# Properties predicted by machine learning for materials that may not exist (not calculations)

ML-r2SCAN+rVV10 and r2SCAN predicts that ordered Sr₀.₇₅Ca₀.₂₅Cu₂As₂ (space group R3m) has a m_pol (holes) of 0.80 m_e.
ML-r²SCAN gives RaLu₂Mg₃TaAsO₁₂ (space group P6₃/mmc) a m_pol (holes) of 6.1 m_e.
ML-r²SCAN predicts that Nd3AsGeS7 (space group P63) has a m_pol (holes) of 1.58 m_e.
ML-r2SCAN+rVV10 and r2SCAN predicts that AgHg2GaSe2S2 (space group Cm) has a m_pol (holes) of 0.69 m_e.
ML-r2SCAN+rVV10 and r2SCAN gives BaSnSiSe₄ (space group P2₁/m) a m_pol (holes) of 1.64 m_e.
ML-r2SCAN+rVV10 and r2SCAN predicts that ordered AlSb₀.₅As₀.₅ (space group I4̄2d) has a m_pol (holes) of 0.39 m_e.
ML-r2SCAN+rVV10 and r2SCAN predicts that Tl5Te2I (space group I4/mcm) has a m_pol (holes) of 0.231 m_e.
ML-r2SCAN+U gives Sr₄CoVO₈ (space group Cmmm) a m_pol (holes) of 5.7 m_e.
ML-r²SCAN predicts that ordered Sr₀.₅Ba₁.₅Sn (space group Pmc2₁) has a m_pol (holes) of 0.362 m_e.
ML-r²SCAN gives Cu3V2O8 (space group Cmce) a m_pol (holes) of 4.3 m_e.
ML-r²SCAN predicts that ZnScRhO₄ (space group Imma) has a m_pol (holes) of 2.63 m_e.
ML-r²SCAN gives Y6HgSi2S14 (space group P3) a m_pol (holes) of 2.98 m_e.
ML-r²SCAN predicts that Ca2La2MgZr3O12 (space group P1) has a m_pol (holes) of 8.7 m_e.
ML-r²SCAN predicts that K₃CdH₅ (space group I4/mcm) has a m_pol (holes) of 3.45 m_e.
ML-r²SCAN gives TbZrMnAgSO₄ (space group P2₁) a m_pol (holes) of 5.1 m_e.
ML-r2SCAN+rVV10 and r2SCAN gives Zn₃TeS₂ (space group Cc) a m_pol (holes) of 0.56 m_e.